# Properties predicted by machine learning for possibly hypothetical materials (not first-principles results)

Compound, Space group, Functional, Imaginary part of the dielectric constant due to interband transitions at 1.25 eV
monoclinic AuIn8Pb2, C2/m, ML-DFT (r2SCAN), 53.1